Surrogate-model predictions.

Calculations on CsSc3(H2AsO3)6(HAsO3)2 (space group P-1) with ML-r2SCAN shifted to the HSE06 gap yield a zero-frequency electronic birefringence Δn(0) of 0.040.
Calculations on Ca2CsN4Tc (space group Pmn2_1, orthorhombic) with ML-r2SCAN shifted to the HSE06 gap yield a zero-frequency electronic birefringence Δn(0) of 0.028.